Estimated by a model fitted to DFT

orthorhombic Ti₉Se₂(100) on face-centered cubic Au(110) by ML-r2SCAN+rVV10 => work of interfacial separation 3.97 J m⁻²
monoclinic AlNbO₄(110) on trigonal Te(101̄0) by ML-r2SCAN+rVV10 => work of interfacial separation 0.35 J m⁻²
orthorhombic Nb₂B₃(010) on orthorhombic Mg₂SiO₄(100) by ML-r2SCAN+rVV10 (remark: this method failed a lab check: work of separation) => work of interfacial separation 1.4 J m⁻²
Cmcm BaPd(010) on P63/mmc Mo2GaC(10-12) by ML-r2SCAN+rVV10 => work of interfacial separation 1.75 J m⁻²